Values estimated by a neural network for known or invented materials (not simulated directly):

With ML-DFT (r2SCAN), we obtain for Co3 Mn2 V1 in Cc a mean linear thermal expansion at 300 K of 10.7 ppm/K.

With ML-DFT (r2SCAN), we obtain for Ni3 Rh1 Si4 in Pm a mean linear thermal expansion at 300 K of 9.4 ppm/K.

Calculations on Cu2 O17 S6 Zr2 in Fd3̄m with ML-r2SCAN, quasi-harmonic to first order yield a mean linear thermal expansion at 300 K by r2SCAN of 12.0 10⁻⁶/K.

Calculations on Ga1 Ni3 Zn8 in Pm3̄m with ML-DFT (r2SCAN) yield a mean linear thermal expansion at 300 K of 16.1 ppm/K.

Calculations on Ba2 In1 Pd1 in R3m with ML-DFT (r2SCAN) yield a mean linear thermal expansion at 300 K of 18.5 ppm/K.

Calculations on Pd2 Ta1 in P6₂22 with ML-DFT (r2SCAN) yield a mean linear thermal expansion at 300 K of 9.2 ppm/K.

With ML-r2SCAN, quasi-harmonic to first order, we obtain for Co2 Mg1 O4 in Fd3̄m a mean linear thermal expansion at 300 K by r2SCAN of 4.7 10⁻⁶/K.

With ML-DFT (r2SCAN), we obtain for Al1 Pd2 Y1 in R3̄m a mean linear thermal expansion at 300 K of 11.7 ppm/K.

Calculations on Hf3Sc9Si4C4 in P2 with ML-r2SCAN, quasi-harmonic to first order yield a mean linear thermal expansion at 300 K by r2SCAN of 7.6 10⁻⁶/K.

With ML-DFT (r2SCAN), we obtain for TaN in P-6m2 a mean linear thermal expansion at 300 K of 4.1 ppm/K.

With ML-r2SCAN, quasi-harmonic to first order, we obtain for Na4Ca3Si2N6 in I-4 a mean linear thermal expansion at 300 K by r2SCAN of 14.0 10⁻⁶/K.

With ML-DFT (r2SCAN), we obtain for La2TiO5 in Pnma a mean linear thermal expansion at 300 K of 8.0 ppm/K.

Calculations on Ba4 O6 Po1 in R3̄c with ML-DFT (r2SCAN) yield a mean linear thermal expansion at 300 K of 14.8 ppm/K.

With ML-r2SCAN+rVV10, quasi-harmonic to first order, we obtain for Ba3Ga2O6 in I4/mmm a mean linear thermal expansion at 300 K by r2SCAN of 12.5 10⁻⁶/K.

Calculations on C4 Mg6 Pd1 Pt1 in P6₃mc with ML-DFT (r2SCAN) yield a mean linear thermal expansion at 300 K of 10.6 ppm/K.

Calculations on GeNb2O5S in Cc with ML-DFT (r2SCAN) yield a mean linear thermal expansion at 300 K of 5.7 ppm/K.

Calculations on Bi1 Co1 in P6₃/mmc with ML-r2SCAN, quasi-harmonic to first order yield a mean linear thermal expansion at 300 K by r2SCAN of 15.2 10⁻⁶/K.

Calculations on Hf2 Se3 in Cc with ML-r2SCAN, quasi-harmonic to first order yield a mean linear thermal expansion at 300 K by r2SCAN of 10.3 10⁻⁶/K.

With ML-r2SCAN+rVV10, we obtain for As1 Ga2 Sb1 in R3m a mean linear thermal expansion at 300 K of 6.6 ppm/K.

With ML-DFT (r2SCAN), we obtain for fluorite-type RaF₂ a mean linear thermal expansion at 300 K of 17.7 ppm/K.

With ML-DFT (r2SCAN), we obtain for Sc2 Ta1 in P6₃/mmc a mean linear thermal expansion at 300 K of 8.4 ppm/K.

With ML-r2SCAN, quasi-harmonic to first order, we obtain for C7 N1 Ti8 in Fm3̄m a mean linear thermal expansion at 300 K by r2SCAN of 6.2 10⁻⁶/K.

With ML-r2SCAN, quasi-harmonic to first order, we obtain for Sr4Te6O19 in R-3 a mean linear thermal expansion at 300 K by r2SCAN of 10.8 10⁻⁶/K.

With ML-r2SCAN+rVV10, we obtain for Se1 Sr2 Te1 in Pm a mean linear thermal expansion at 300 K of 13.1 ppm/K.

Calculations on B3 Cu3 Lu1 O8 Sc1 in P1 with ML-r2SCAN, quasi-harmonic to first order yield a mean linear thermal expansion at 300 K by r2SCAN of 4.5 10⁻⁶/K.

Calculations on Zr4NbB2Mo2C5 in Cmm2 with ML-r2SCAN, quasi-harmonic to first order yield a mean linear thermal expansion at 300 K by r2SCAN of 5.5 10⁻⁶/K.

Calculations on PbUV2O9 in Pmn21 with ML-DFT (r2SCAN) yield a mean linear thermal expansion at 300 K of 9.4 ppm/K.

Calculations on C1 Mg2 O17 V7 in Pmc2₁ with ML-r2SCAN+U yield a mean linear thermal expansion at 300 K of 5.8 ppm/K.

With ML-r2SCAN+rVV10, we obtain for Ba3 Se4 in I4̄3d a mean linear thermal expansion at 300 K of 19.0 ppm/K.

With ML-DFT (r2SCAN), we obtain for F1 Gd1 O1 in P2₁/c a mean linear thermal expansion at 300 K of 9.0 ppm/K.

Calculations on Cd3 S8 Si1 Y2 in Pmmn with ML-r2SCAN+rVV10, quasi-harmonic to first order yield a mean linear thermal expansion at 300 K by r2SCAN of 7.8 10⁻⁶/K.

With ML-r2SCAN, quasi-harmonic to first order, we obtain for Mn4 O16 Pt3 Sn1 in P4̄ a mean linear thermal expansion at 300 K by r2SCAN of 4.8 10⁻⁶/K.